Estimates for ideal, clean interfaces

Q: What does surrogate r²SCAN+rVV10 give for R-3m Ti8C5(01-15) on P63/mmc Tm(0001)?
A: The work of separation is 3.14 J m⁻².

Q: What does surrogate r²SCAN+rVV10 give for the Pd7Se2(100) (P21/c)/Ta2GaC(0001) (P63/mmc) interface?
A: The work of separation is 4.35 J m⁻².

Task: estimate the surrogate r²SCAN+rVV10 result for the MoO2(100) (P42/mnm)/W2C(010) (Pbcn) interface.
Answer: work of separation 3.75 J m⁻²

Q: What does surrogate r²SCAN+rVV10 give for the V5Si3(100) (I4/mcm)/Cr(100) (Im-3m) interface?
A: The work of separation is 3.99 J m⁻².

Task: estimate the surrogate r²SCAN+rVV10 result for the Pd5B2(100) (C2/c)/CuAlO2(11-20) (P63/mmc) interface (remark: this method failed a lab check: work of separation).
Answer: work of separation 1.58 J m⁻²

Task: estimate the surrogate r²SCAN+rVV10 result for the PdTe2(0001) (P-3m1)/Sc5Si3(0001) (P63/mcm) interface.
Answer: work of separation 2.4 J m⁻²

Q: What does surrogate r²SCAN+rVV10 give for the HfMo2(110) (Fd-3m)/HfSe3(001) (P21/m) interface (remark: this method failed a lab check: work of separation)?
A: The work of separation is 2.44 J m⁻².

Q: What does surrogate r²SCAN+rVV10 give for the ZrGe2(010) (Cmcm)/PbTe(110) (Fm-3m) interface (remark: this method failed a lab check: work of separation)?
A: The work of separation is 1.15 J m⁻².

Task: estimate the surrogate r²SCAN+rVV10 result for a film of Y(0001) on CrB-type VB(101) (remark: this method has passed no lab check, and failed one on pairs that react).
Answer: work of separation 3.18 J m⁻²

Task: estimate the surrogate r²SCAN+rVV10 result for Fm-3m LiF(100) on Ibam SiSe2(110).
Answer: work of separation 0.17 J m⁻²

Q: What does surrogate r²SCAN+rVV10 give for the Cd(0001) (P63/mmc)/GaN(110) (F-43m) interface (remark: this method failed a lab check: work of separation)?
A: The work of separation is 1.11 J m⁻².

Task: estimate the surrogate r²SCAN+rVV10 result for the Pt(111) (Fm-3m)/ZrSi(001) (Cmcm) interface.
Answer: work of separation 4.72 J m⁻²

Task: estimate the surrogate r²SCAN+rVV10 result for the Y2C(0001) (R-3m)/ErMg(100) (Pm-3m) interface.
Answer: work of separation 1.95 J m⁻²

Q: What does surrogate r²SCAN+rVV10 give for a film of TiAl(101) on MnP-type PtSi(210) (remark: this method has passed no lab check, and failed one on pairs that react)?
A: The work of separation is 3.1 J m⁻².

Task: estimate the surrogate r²SCAN+rVV10 result for the NiMnSb(110) (F-43m)/Cu2ZnSiTe4(110) (I-42m) interface (remark: this method failed a lab check: work of separation).
Answer: work of separation 1.28 J m⁻²

Task: estimate the surrogate r²SCAN+rVV10 result for Fm-3m HfN(100) on Pm-3m AuZn(100).
Answer: work of separation 2.43 J m⁻²

Q: What does surrogate r²SCAN+rVV10 give for Pm-3m ScPd3(100) on I4/mcm Cr5B3(001)?
A: The work of separation is 4.66 J m⁻².

Q: What does surrogate r²SCAN+rVV10 give for the FeAl6(100) (Cmcm)/TiC(100) (Fm-3m) interface?
A: The work of separation is 2.59 J m⁻².

Task: estimate the surrogate r²SCAN+rVV10 result for the NiB(010) (Cmcm)/AgCu2PS4(010) (Pmn21) interface (remark: this method failed a lab check: work of separation).
Answer: work of separation 1.21 J m⁻²

Task: estimate the surrogate r²SCAN+rVV10 result for the NbIr3(111) (Pm-3m)/Na2HgO2(110) (I4/mmm) interface (remark: this method failed a lab check: work of separation).
Answer: work of separation 2.27 J m⁻²

Task: estimate the surrogate r²SCAN+rVV10 result for I4/m Ti5Se4(100) on Pmmn RuB2(110).
Answer: work of separation 1.87 J m⁻²

Task: estimate the surrogate r²SCAN+rVV10 result for the Sn(100) (I41/amd)/PtP2(110) (Pa-3) interface (remark: this method failed a lab check: work of separation).
Answer: work of separation 1.73 J m⁻²

Q: What does surrogate r²SCAN+rVV10 give for the MnBi(10-10) (P63/mmc)/Cu2GeS3(010) (Cc) interface (remark: this method failed a lab check: work of separation)?
A: The work of separation is 0.85 J m⁻².

Q: What does surrogate r²SCAN+rVV10 give for the Ti2GaN(0001) (P63/mmc)/BN(110) (F-43m) interface (remark: this method failed a lab check: work of separation)?
A: The work of separation is 4.09 J m⁻².